Approximate values from a learned model for possibly hypothetical materials (not calculations):

Crystal	Symmetry	Case	Theory	Remark	Result
tetragonal ScTi2TaSi4	I4/mmm	-	ML-DFT-r2SCAN	-	ΔHf (incl. SOC) -0.69 eV atom⁻¹
hexagonal USc7B16	P6/mmm	-	ML-DFT-r2SCAN	-	magnitude of the spin polarization at the Fermi level 1.7 %
tetragonal TiCoRh4Zn2	P4/mmm	-	ML-r2SCAN+rVV10	-	ρ 10.1 g/cm3
cubic Y8VAg7Bi8	F-43m	-	ML-DFT-r2SCAN	-	magnitude of the spin polarization at the Fermi level 36.5 %
orthorhombic MgSb2Se2S2	Pnma	-	ML-r2SCAN+SOC	-	conduction-band spin-splitting coefficient α 0.0000 eV Å
trigonal FrFeMo2O8	P-3	-	ML-r2SCAN+U	-	relative change in magnetic moment per unit volumetric strain, (dM/M)/(dV/V) -0.05
tetragonal LiPd2Fe2Ir4Sn3	I4/mmm	-	ML-DFT-r2SCAN	-	energy of the lowest non-ferromagnetic order relative to the ferromagnetic state -3 meV per magnetic atom
double perovskite Sr2ZnOsO6	-	-	ML-DFT-r2SCAN	-	magnitude of the spin polarization at the Fermi level 95.6 %
cubic GeS2 (germanium disulfide)	Fd-3m	In incorporated on the Ge sublattice	ML-DFT-HSE06	further charges may be stable	(0/1-) defect level below the bottom of the conduction band 1.26 eV
tetragonal Sr2Zr15Zn6SnAu4	P-4m2	-	ML-DFT-r2SCAN	-	TD 276 K
tetragonal RuIr2Zn	P4/mmm	-	ML-DFT-r2SCAN	-	average volume per atom 13.8 A^3/atom
orthorhombic MgSi	Pnma	-	ML-DFT-r2SCAN	-	fraction of daylight transmitted by a 10-nm-thick film 16.5 %